Surrogate-model predictions

| formula | symmetry | case | method | remark | result |
|---|---|---|---|---|---|
| monoclinic hafnium(IV) oxide | - | nearest-neighbor Sr_Hf–Si_O pair | ML-predicted hybrid DFT (HSE06) | - | complex binding energy (Si_O^× + Sr_Hf′′ -> (Si_O–Sr_Hf)′′, > 0 is attractive) 0.75 eV |
| rutile germanium(IV) oxide | - | nearest-neighbor Ga_Ge–Ag_Ge pair | estimated hybrid DFT (HSE06) | shallow levels aren't counted | (-4/-3) level relative to the valence band maximum 2.53 eV |
| Si2N2O | Cmc21 | vacancy of Si next to interstitial Li | surrogate hybrid DFT (HSE06) | - | complex binding energy (neutral pair from neutral constituents, > 0 is attractive) 5.56 eV |
| diamond (carbon) | - | nearest-neighbor v_C–B_C pair | ML-predicted hybrid DFT (HSE06) | - | complex binding energy (B_C′ + v_C^× -> (B_C–v_C)′, > 0 is attractive) 2.33 eV |